Compound; Symmetry; System; Method; Remark; Defect formation energy of the -1 charge state for E_F at the valence band edge [eV]
C7H8N2O3S; P-1; F on S's site, in the growth that favours it most; ML-r2SCAN with HSE06 band edges; further charges may be stable; 4.0
rhombohedral ordered CaMgTe1.5Se0.5; R3m, rhombohedral; Te monovacancy, in the growth that favours it most; ML-r2SCAN+rVV10 with HSE06 band edges; further charges may be stable; 4.2
monoclinic TaLuO4; C2/c, monoclinic; F on the O site, in the growth that favours it most; ML-r2SCAN with HSE06 band edges; further charges may be stable; 6.2
orthorhombic ZnCd2Te2Se; Cmc21, orthorhombic; Ga on the Cd site, in the growth that favours it most; ML-r2SCAN+rVV10 with HSE06 band edges; further charges may be stable; 2.7